compound & symmetry & case & functional & remark & (0/1−) defect level above the top of the valence band [eV] \\
\hline
In$_4$Sn$_3$O$_{12}$ & P1, No. 1 & substitutional Mg impurity at the In site & ML-r2SCAN with HSE06 band edges & further charges may be stable & 1.18 \\